Estimates, from a fitted model

Columns: ML-estimated lattice parameter [angstroms]; ML-estimated total thermal conductivity [W/(m K)]
Mn0.1Zr0.9O0.73 (Fm-3m, cubic): 7.69 6.9
Ga22V (Fd-3m, cubic): 9.33 20.6
Nb2CoC (P63/mmc): 3.408 21.0
AgGaTe4Zn2 (I-42m, tetragonal): 6.101 2.22
Y0.22Lu0.78MnO3 (P63cm, hexagonal): 6.73 3.49
AlCuMnNi (Fm-3m, cubic): 6.106 44.7
AsLi2O5Si (P4/nmm, tetragonal): 7.15 4.54
Ba2FNiO3 (I4/mmm, tetragonal): 4.015 1.78